Estimated by a model fitted to DFT

1. rhombohedral Bi (01-15)/cubic PrH$_{2}$ (111) interface: surrogate r2SCAN+rVV10 work of separation 0.88 J/m²
2. tetragonal BiOBr (001)/tetragonal SrHBr (001) interface: surrogate r2SCAN+rVV10 work of separation 0.22 J/m²
3. B3 BeTe (110)/rhombohedral Bi$_{2}$Te$_{3}$ (0001) interface: surrogate r2SCAN+rVV10 work of separation 0.21 J/m²
4. cubic Ir$_{3}$Ge$_{7}$ (100)/rhombohedral KPrS$_{2}$ (10-14) interface: surrogate r2SCAN+rVV10 (remark: this method failed a lab check: work of separation) work of separation 0.88 J/m²
5. Sb (0001)–TiSi$_{2}$ (010) (C49 type) interface: surrogate r2SCAN+rVV10 (remark: this method has passed no lab check, and failed one on pairs that react) work of separation 0.96 J/m²
6. cubic CaF$_{2}$ (110)/cubic perovskite SrMnO$_{3}$ (110) interface: surrogate r2SCAN+rVV10 work of separation 0.98 J/m²
7. Pmmn TaNi3(001) on P-3m1 Er2O2Se(0001): surrogate r2SCAN+rVV10 (remark: this method failed a lab check: work of separation) work of separation 1.83 J/m²
8. tetragonal Hf$_{3}$Si$_{2}$ (100)/hexagonal WC (10-10) interface: surrogate r2SCAN+rVV10 work of separation 4.29 J/m²